Bi1 Hf3 Pd12 (space group No. 123) by ML-r²SCAN -> product of resistivity and electron mean free path along the least favourable axis 98 ×10⁻¹⁶ Ω m²
Ca2 Rh4 Sb3 Zn1 (space group No. 115) by ML-r²SCAN -> product of resistivity and electron mean free path along the least favourable axis 21.9 ×10⁻¹⁶ Ω m²
La1 Ni2 Sc1 (space group No. 123) by ML-r²SCAN -> product of resistivity and electron mean free path along the least favourable axis 11.7 ×10⁻¹⁶ Ω m²
Au3 Ga1 Mg4 (space group No. 139) by ML-r²SCAN -> product of resistivity and electron mean free path along the least favourable axis 10.8 ×10⁻¹⁶ Ω m²
Ag1 La2 Nb2 Si2 Zn3 (space group No. 1) by ML-r²SCAN -> product of resistivity and electron mean free path along the least favourable axis 47.5 ×10⁻¹⁶ Ω m²
Au1 Ga1 Pd6 Sr2 (space group No. 62) by ML-r²SCAN -> product of resistivity and electron mean free path along the least favourable axis 39.6 ×10⁻¹⁶ Ω m²
Hf1 Mo8 Zr3 (space group No. 160) by ML-r²SCAN -> product of resistivity and electron mean free path along the least favourable axis 13.2 ×10⁻¹⁶ Ω m²
La2Mg3Ga (space group Imm2) by ML-r²SCAN -> product of resistivity and electron mean free path along the least favourable axis 35.0 ×10⁻¹⁶ Ω m²
Co1 Ge1 Hf1 (space group No. 62) by ML-r²SCAN -> product of resistivity and electron mean free path along the least favourable axis 43.8 ×10⁻¹⁶ Ω m²
Fe9 Ga14 Pd7 U7 (space group No. 5) by ML-r²SCAN -> product of resistivity and electron mean free path along the least favourable axis 45.9 ×10⁻¹⁶ Ω m²
Ba1 In4 Rh1 (space group No. 51) by ML-r²SCAN -> product of resistivity and electron mean free path along the least favourable axis 33.4 ×10⁻¹⁶ Ω m²
Hf3V6Sn2WAu (space group P4mm) by ML-r²SCAN -> product of resistivity and electron mean free path along the least favourable axis 63 ×10⁻¹⁶ Ω m²
Zr6HfC4 (space group Cmcm) by ML-r²SCAN -> product of resistivity and electron mean free path along the least favourable axis 39.0 ×10⁻¹⁶ Ω m²
Mn1 W1 Zr1 (space group No. 74) by ML-r²SCAN -> product of resistivity and electron mean free path along the least favourable axis 22.0 ×10⁻¹⁶ Ω m²
Al1 Ga3 Th2 (space group No. 105) by ML-r²SCAN -> product of resistivity and electron mean free path along the least favourable axis 45.1 ×10⁻¹⁶ Ω m²
Au1 Cu1 Ni1 Sn1 Ti1 (space group No. 129) by ML-r²SCAN -> product of resistivity and electron mean free path along the least favourable axis 26.5 ×10⁻¹⁶ Ω m²
Co1 Fe8 Y3 (space group No. 160) by ML-r²SCAN -> product of resistivity and electron mean free path along the least favourable axis 25.4 ×10⁻¹⁶ Ω m²
Al1 Ni2 Zr1 (space group No. 194) by ML-r²SCAN -> product of resistivity and electron mean free path along the least favourable axis 15.4 ×10⁻¹⁶ Ω m²
Hf3NiZn2 (space group P4/mmm) by ML-r²SCAN -> product of resistivity and electron mean free path along the least favourable axis 31.6 ×10⁻¹⁶ Ω m²
Al3 B4 Mo3 (space group No. 38) by ML-r²SCAN -> product of resistivity and electron mean free path along the least favourable axis 45.8 ×10⁻¹⁶ Ω m²
Cu1 In1 Sn3 (space group No. 12) by ML-r²SCAN -> product of resistivity and electron mean free path along the least favourable axis 18.1 ×10⁻¹⁶ Ω m²
Sc3NiN (space group Cmcm) by ML-r²SCAN -> product of resistivity and electron mean free path along the least favourable axis 52 ×10⁻¹⁶ Ω m²
B2 Cr1 Sc1 (space group No. 38) by ML-r²SCAN -> product of resistivity and electron mean free path along the least favourable axis 54 ×10⁻¹⁶ Ω m²
VSiN (space group P4/nmm) by ML-r²SCAN -> product of resistivity and electron mean free path along the least favourable axis 72 ×10⁻¹⁶ Ω m²
Ag11 Cr1 Hf1 (space group No. 12) by ML-r²SCAN -> product of resistivity and electron mean free path along the least favourable axis 24.7 ×10⁻¹⁶ Ω m²
Mg1 Ru4 Y5 (space group No. 123) by ML-r²SCAN -> product of resistivity and electron mean free path along the least favourable axis 15.5 ×10⁻¹⁶ Ω m²
GdCuGa3 (space group I4mm) by ML-r²SCAN -> product of resistivity and electron mean free path along the least favourable axis 27.8 ×10⁻¹⁶ Ω m²
Ag4 Cu4 Eu1 Ge6 Nd3 (space group No. 63) by ML-r²SCAN -> product of resistivity and electron mean free path along the least favourable axis 37.4 ×10⁻¹⁶ Ω m²
O2 P1 V6 (space group No. 12) by ML-r²SCAN -> product of resistivity and electron mean free path along the least favourable axis 25.3 ×10⁻¹⁶ Ω m²
Au1 Cu5 Si3 Sr3 (space group No. 8) by ML-r²SCAN -> product of resistivity and electron mean free path along the least favourable axis 52 ×10⁻¹⁶ Ω m²
Co1 Cu1 Zr2 (space group No. 123) by ML-r²SCAN -> product of resistivity and electron mean free path along the least favourable axis 20.3 ×10⁻¹⁶ Ω m²
Ag4 Ca1 Y5 (space group No. 123) by ML-r²SCAN -> product of resistivity and electron mean free path along the least favourable axis 38.3 ×10⁻¹⁶ Ω m²